Formula  Symmetry  Functional  Result
orthorhombic LiH$_2$PO$_4$ (lithium phosphate monobasic)  Pna2$_1$  ML-r2SCAN  upper limit of the phonon spectrum 3120 cm⁻¹
HfTiSbP  P-6m2  ML-r2SCAN  elastic tensor component C$_{44}$ 118.3 GPa
Ra3AgBiO6  R-3c  ML-r2SCAN  Poisson's coefficient ν 0.329
monoclinic K$_7$Tl$_3$InCoS$_{11}$  Pm  ML-r2SCAN  mass per unit volume 3.57 g cm⁻³